Estimates for ideal, clean interfaces

[surrogate r²SCAN+rVV10] orthorhombic K2PtS2(011) with a cubic Au(100) overlayer (remark: this method failed a lab check: work of separation): work of separation = 0.7 J/m2
[surrogate r²SCAN+rVV10] Im-3m Fe(110) on P42/mnm TaO2(110): work of separation = 2.31 J/m2
[surrogate r²SCAN+rVV10] hexagonal Tm(0001) with a cubic Mo(110) overlayer: work of separation = 3.63 J/m2
[surrogate r²SCAN+rVV10] cubic Th3Sb4(110) with a cubic NdHg(110) overlayer (remark: this method failed a lab check: work of separation): work of separation = 1.57 J/m2
[surrogate r²SCAN+rVV10] HfC(001) covered by Hf(0001) (remark: this method has passed no lab check, and failed one on pairs that react): work of separation = 3.13 J/m2
[surrogate r²SCAN+rVV10] cubic Cs2TeCl6(111) with a cubic Pt(111) overlayer (remark: this method failed a lab check: work of separation): work of separation = 0.52 J/m2
[surrogate r²SCAN+rVV10] cubic YSe(100) with a hexagonal Re(10-10) overlayer: work of separation = 2.16 J/m2
[surrogate r²SCAN+rVV10] I4/mcm CuAl2(110) on Fd-3m LiZn(110): work of separation = 2.08 J/m2
[surrogate r²SCAN+rVV10] orthorhombic TaB(001) with an orthorhombic Pt2Ge3(100) overlayer: work of separation = 3.79 J/m2
[surrogate r²SCAN+rVV10] OsO2(110) covered by Ta(110) (remark: this method has passed no lab check, and failed one on pairs that react): work of separation = 4.57 J/m2
[surrogate r²SCAN+rVV10] I-42d AgGaS2(101) on Fm-3m CaSe(100): work of separation = 0.5 J/m2
[surrogate r²SCAN+rVV10] cubic RhSi(111) with a cubic CoSi2(111) overlayer: work of separation = 3.96 J/m2
[surrogate r²SCAN+rVV10] cubic HoRh(111) with a hexagonal YGa2(11-20) overlayer: work of separation = 3 J/m2
[surrogate r²SCAN+rVV10] cubic TlCl(110) with an orthorhombic BaAg2(112) overlayer (remark: this method failed a lab check: work of separation): work of separation = 0.87 J/m2
[surrogate r²SCAN+rVV10] tetragonal Ba2Nb5O9(001) with a cubic Cu(111) overlayer: work of separation = 1.35 J/m2
[surrogate r²SCAN+rVV10] Pm-3m ZrRu(100) on Cmcm NiB(110): work of separation = 4.19 J/m2
[surrogate r²SCAN+rVV10] cubic Au(100) with a hexagonal Ru(10-10) overlayer: work of separation = 3.4 J/m2
[surrogate r²SCAN+rVV10] MgWO4(010) covered by CuAu(101) (remark: this method failed a lab check: a work of adhesion's change between two substrates): work of separation = 0.64 J/m2
[surrogate r²SCAN+rVV10] orthorhombic CuSbS2(001) with a cubic YH2(111) overlayer (remark: this method failed a lab check: work of separation): work of separation = 2.07 J/m2
[surrogate r²SCAN+rVV10] orthorhombic SrGd2O4(100) with an orthorhombic NiB(111) overlayer (remark: this method failed a lab check: work of separation): work of separation = 0.61 J/m2
[surrogate r²SCAN+rVV10] tetragonal MoSi2(001) with an orthorhombic Mo2C(010) overlayer: work of separation = 4.14 J/m2
[surrogate r²SCAN+rVV10] rhombohedral NaScO2(10-14) with a tetragonal NbPd3(112) overlayer (remark: this method failed a lab check: work of separation): work of separation = 1.14 J/m2
[surrogate r²SCAN+rVV10] cubic BP(100) with a monoclinic Pt5Se4(001) overlayer (remark: this method failed a lab check: work of separation): work of separation = 2.1 J/m2
[surrogate r²SCAN+rVV10] tetragonal PrOI(001) with a hexagonal Ti2AlN(0001) overlayer (remark: this method failed a lab check: work of separation): work of separation = 0.72 J/m2